Machine-learned estimates follow: all values approximate what the named method would give, and none is a calculation or measurement. Some random noise has been added.

In this work, the neutral complex binding energy for the nearest-neighbour pair of the Mo-on-Ti substitution and substitutional As on the O site in anatase TiO2 at the ML-HSE06 level is 0.88 eV.
For the pair binding strength (energy by which the neutral pair lies below its separate neutral constituents) of interstitial Zn adjacent to one Fe atom in place of a host Al atom in wurtzite AlN, ML-HSE06 yields about 2.92 eV.
The ML-HSE06 functional places the binding energy for the 1NN complex of an interstitial N atom with one Fe atom in place of a host Ga atom in crystalline InGaZnO4, with Ga and Zn ordered in rows (remark: all defects neutral) at about 2.18 eV.
If ML-HSE06 is used for Cu occupying one Al site adjacent to Ni substituting for Al in AlAs, the resulting binding energy (energy released when two neutral defects form a neutral pair) is about 0.35 eV.
Applied to a pair of adjacent defects in InP comprising O on the P sublattice and interstitial O, ML-HSE06 gives the association energy (energy released on pairing, with all species neutral) as about 0.9 eV.
Method: ML-HSE06; property: binding energy (neutral pair relative to its separate neutral parts, positive if bound); structure: a vacant O site directly beside a single P atom replacing O in Cu2O; value: 0.88 eV.
For a system consisting of one Ag atom in an interstitial position immediately neighbouring Na at an interstitial site in WS2 (P63/mmc), the ML-HSE06 binding energy (neutral pair relative to its separate neutral parts, positive if bound) is about 0.83 eV.
The ML-HSE06 data give the binding energy (separated minus paired, all defects neutral) for a single Sn atom replacing W and the vanadium interstitial side by side in WS2 (P63/mmc) as 1.75 eV.
